Surrogate-model predictions

Crystal  Method  Remark  Work of separation [J/m2]
YPd3(111)/ScAl3(100) interface  estimated r2SCAN+rVV10  -  3.3
ZnGeP2(101)/Zn2V2O7(110) interface  estimated r2SCAN+rVV10  -  0.6
Fm-3m ZrB12(110) on Fm-3m Ag(111)  estimated r2SCAN+rVV10  -  2.2
Ru5Si3(010)/Sr3Ti2O7(001) interface  estimated r2SCAN+rVV10  this method failed a lab check: work of separation  1.8
FeAs2(010)/BiAlO3(11-20) interface  estimated r2SCAN+rVV10  -  1.2
YVO4(100)/TlBiS2(0001) interface  estimated r2SCAN+rVV10  -  0.3
KAuO2(010)/InGaP2(100) [zincblende (110)] interface  estimated r2SCAN+rVV10  -  0.3
P6/mmm NbAu2(11-20) on I-42d CuAlS2(101)  estimated r2SCAN+rVV10  this method failed a lab check: work of separation  1.6
VTc(110)/AlTaO4(001) interface  estimated r2SCAN+rVV10  this method failed a lab check: work of separation  1.8
TaP(103)/YH2(111) interface  estimated r2SCAN+rVV10  -  2
Fm-3m Co(111) on Fm-3m LaSb(100)  estimated r2SCAN+rVV10  -  2.2
Zr2InN(0001)/cubic CuI(110) interface  estimated r2SCAN+rVV10  this method failed a lab check: work of separation  1.9
Li(110)/K3As(0001) interface  estimated r2SCAN+rVV10  this method failed a lab check: work of separation  0.5
NbB(010)/cubic ZnS(110) interface  estimated r2SCAN+rVV10  this method failed a lab check: work of separation  2.4
Ti2AlC(0001)/Cr2AlC(0001) interface  estimated r2SCAN+rVV10  -  5
ZrNi3(10-10)/CoPt(100) interface  estimated r2SCAN+rVV10  -  4.3